Surrogate-model predictions

{"compound": "Si-I", "system": "oxygen–oxygen defect pair (O(i)–O(i))", "method": "ML-estimated HSE06", "pair binding energy (positive = bound) for Fermi energy at the conduction band edge [eV]": 0.64}
{"compound": "zinc-blende GeSi", "system": "vacancy–iodine defect pair (V(Ge)–I(Si)), modeled as an ordered alloy", "method": "estimated HSE06", "pair binding energy (positive = bound) for I(Si) (q = +1) + V(Ge) (q = 0) -> (I(Si)-V(Ge)) (q = +1) [eV]": 2.9}